# Estimates from a network trained on simulations for real and hypothetical materials (not first-principles results)

ML-r2SCAN+rVV10 predicts that Ag4 La9 N4 Y3 in P312, #149 has a bare plasma frequency ω<sub>pl</sub> of 1.9 eV.

ML-DFT-r2SCAN gives Au7 Mg2 Pt1 Rh8 Sn6 Y4 in P31m, #157 a bare plasma frequency ω<sub>pl</sub> of 3.7 eV.

ML-r2SCAN, from the Fermi surface predicts that S2 Se1 Th3 in I4/mmm, #139 has a mean intraband plasma frequency of 5.5 eV.

ML-DFT-r2SCAN gives Ca6CuGa5 in R-3 a bare plasma frequency ω<sub>pl</sub> of 3.8 eV.

ML-DFT-r2SCAN predicts that C1 Hf1 N1 Zr1 in P4/nmm, #129 has a plasma energy ħω_p (r2SCAN) of 6.3 eV.

ML-DFT-r2SCAN gives B6 Cr1 Hf6 Ni22 Sn3 in P4/mbm, #127 a bare plasma frequency ω<sub>pl</sub> of 2.0 eV.

ML-DFT-r2SCAN predicts that Nb5 Rh4 Zn1 in P4/mmm, #123 has a bare plasma frequency ω<sub>pl</sub> of 6.1 eV.

ML-DFT-r2SCAN gives Ir1 Mg3 Rh2 Y3 in P-62m, #189 a bare plasma frequency ω<sub>pl</sub> of 3.2 eV.

ML-DFT-r2SCAN gives ZrPdInGa in Pmmm a bare plasma frequency ω<sub>pl</sub> of 4.9 eV.

ML-r2SCAN+rVV10 gives Ba1 In1 P1 in Pnma, #62 a bare plasma frequency ω<sub>pl</sub> of 0.7 eV.

ML-DFT-r2SCAN predicts that C2 N1 V6 in P-31m, #162 has a bare plasma frequency ω<sub>pl</sub> of 3.3 eV.

ML-DFT-r2SCAN predicts that Al6 Ge3 Mg8 Si10 Y3 in Cmmm, #65 has a bare plasma frequency ω<sub>pl</sub> of 3.3 eV.

ML-DFT-r2SCAN predicts that Fe1 Hf1 Ir1 Ti1 in F-43m, #216 has a bare plasma frequency ω<sub>pl</sub> of 4.0 eV.

ML-DFT-r2SCAN gives Hf2 Li1 S6 Zr1 in P-31m, #162 a bare plasma frequency ω<sub>pl</sub> of 2.7 eV.

ML-DFT-r2SCAN predicts that Al4 O11 Sr10 Tc9 in Amm2, #38 has a bare plasma frequency ω<sub>pl</sub> of 2.0 eV.

ML-DFT-r2SCAN predicts that O12 Sb1 Sc6 in Cmm2, #35 has a bare plasma frequency ω<sub>pl</sub> of 0.8 eV.